Estimates for ideal, clean interfaces

According to estimated r2SCAN+rVV10, PaAs2(001) with a Sc3InN(100) overlayer has an ideal work of separation (W_sep) of 1.89 J/m2.